Machine-learning estimates, not calculations

{"compound": "1T-PtTe₂(0001) with a cubic MgAu(111) overlayer", "method": "ML-estimated r2SCAN+rVV10", "work per unit area to separate the interface into two free surfaces [J/m^2]": 0.94}
{"compound": "I-4 Cu2ZnSnS4(100) on Fm-3m KI(100)", "method": "ML-estimated r2SCAN+rVV10", "work per unit area to separate the interface into two free surfaces [J/m^2]": 0.18}
{"compound": "trirutile MgSb₂O₆(100) with a cubic YPd₃(100) overlayer", "method": "ML-estimated r2SCAN+rVV10", "remark": "this method failed a lab check: work of separation", "work per unit area to separate the interface into two free surfaces [J/m^2]": 2.71}
{"compound": "monoclinic PbTi₃O₇(001) with a cubic CoAl(110) overlayer", "method": "ML-estimated r2SCAN+rVV10", "remark": "this method failed a lab check: work of separation", "work per unit area to separate the interface into two free surfaces [J/m^2]": 1.42}
{"compound": "Pa-3 CuS2(100) on Fm-3m NaCl(100)", "method": "ML-estimated r2SCAN+rVV10", "remark": "this method failed a lab check: work of separation", "work per unit area to separate the interface into two free surfaces [J/m^2]": 0.35}
{"compound": "trigonal TiS₂(0001) with a cubic GaAs(110) overlayer", "method": "ML-estimated r2SCAN+rVV10", "work per unit area to separate the interface into two free surfaces [J/m^2]": 0.26}
{"compound": "cubic C(100) with a β-Co(110) overlayer", "method": "ML-estimated r2SCAN+rVV10", "remark": "this method failed a lab check: work of separation", "work per unit area to separate the interface into two free surfaces [J/m^2]": 5.52}
{"compound": "hexagonal Co(0001) with a CsCl-type TiRe(111) overlayer", "method": "ML-estimated r2SCAN+rVV10", "work per unit area to separate the interface into two free surfaces [J/m^2]": 4.43}